# Values estimated by a neural network for known or invented materials

ML-r2SCAN predicts that BaYTl₂ (space group P4/mmm) has a plasma frequency of 4.18 eV.
ML-r2SCAN predicts that BaMg2Pd3 (space group Cmce) has a plasma frequency of 3.65 eV.